Approximate values from a learned model for known or invented materials.

With ML-r2SCAN+rVV10 with HSE06 band edges, we obtain for ZnSe(111)B (F-43m) on top of HfO2(100) (Pca21) a valence offset (film less substrate) of 3.12 eV. Calculations on Co(0001)/monolayer PdSe2 with ML-r2SCAN+rVV10 yield a unrelaxed work of separation of 2.96 J/m². With ML-r2SCAN with HSE06 band edges, we obtain for Vac_{O} in La2MgO4 (space group Fd-3m) (at the chemical potential limit most favorable to the defect) (remark: further charges may be stable) a formation energy with Fermi level in mid gap of -1.39 eV. Calculations on CrOs2Rh2 (space group R-3m) with ML-r²SCAN yield a plasma frequency of 5.68 eV.